Predictions of a model fitted to DFT (not simulated directly):

With ML-HSE06, we obtain for the (10-14) face of rhombohedral Sr4MgO5 (R-3c) (from the bulk band edges) an ionization energy of 4.3 eV.

With ML-HSE06, we obtain for the (10-10) face of trigonal Tl4V2O7 (thallium pyrovanadate) (P-3m1) (from the bulk band edges) an ionization energy of 6.0 eV.

With ML-HSE06, we obtain for the (10-14) face of trigonal GeAs4O7 (P-3m1) (from the bulk band edges) an ionization energy of 6.0 eV.

Calculations on the (112) surface of Ag2HfTiO5 (P-1) (from the bulk band edges) with ML-HSE06 yield an ionization energy of 6.7 eV.

Calculations on the (012) surface of Ga2Sn2O5 (P21) (from the bulk band edges) with ML-HSE06 yield an ionization energy of 6.0 eV.

With ML-r²SCAN, we obtain for the (100) surface of AlOF (P21/c) (from the bulk band edges) an ionization energy of 8.8 eV.

With ML-r²SCAN+rVV10, we obtain for the (110) surface of GeTe2Se6 (P422) (from the bulk band edges) an ionization energy of 5.5 eV.

With ML-r²SCAN+U, we obtain for the (010) face of orthorhombic BaMnF4 (barium manganese fluoride) (Iba2) (from the bulk band edges) an ionization energy of 5.7 eV.

With ML-r²SCAN, we obtain for the (100) face of tetragonal AlNb2O6 (P42/mnm) (from the bulk band edges) an ionization energy of 5.5 eV.

Calculations on the (010) face of orthorhombic ZrSi2N4 (Cmce) (from the bulk band edges) with ML-r²SCAN yield an ionization energy of 5.8 eV.

With ML-r²SCAN, we obtain for the (011) face of triclinic Eu3YNb3PO16 (P-1) (from the bulk band edges) an ionization energy of 6.9 eV.

With ML-HSE06, we obtain for the (100) face of monoclinic HgMgAl2O5 (P21/c) (from the bulk band edges) an ionization energy of 7.3 eV.

With ML-HSE06, we obtain for the (20-1) face of monoclinic BaAgInP2 (C2/m) (from the bulk band edges) an ionization energy of 3.7 eV.

With ML-r²SCAN+rVV10, we obtain for the (001) face of triclinic C13H9FN4O4 (P-1) (from the bulk band edges) an ionization energy of 5.9 eV.

With ML-r²SCAN, we obtain for the (110) face of cubic Tb3Au3Sb4 (I-43d) (from the bulk band edges) (remark: 4f levels left out) an ionization energy of 5.0 eV.

With ML-HSE06, we obtain for the (010) face of orthorhombic BaSc4O7 (Pmn21) (from the bulk band edges) an ionization energy of 6.6 eV.